Surrogate-model predictions

| Compound | Theory | Work of separation [J/m²] |
|---|---|---|
| neodymium nitride (100) with a hexagonal cadmium selenide (11$\bar{2}$0) overlayer | ML-r²SCAN+rVV10 | 0.7 |